Surrogate-model predictions

NdHg(111)/TaSi2(0001) interface
functional: estimated r2SCAN+rVV10
work of separation W_sep: 2.54 J/m2

Mo3Ge(110)/Bi2Ir2O7(100) interface
functional: estimated r2SCAN+rVV10
work of separation W_sep: 3.78 J/m2

Mo2N(001)/LaSn3(100) interface
functional: estimated r2SCAN+rVV10
work of separation W_sep: 2.17 J/m2

Pnma NaMgF3(010) on P-43m Cu3TaS4(100)
functional: estimated r2SCAN+rVV10
work of separation W_sep: 0.64 J/m2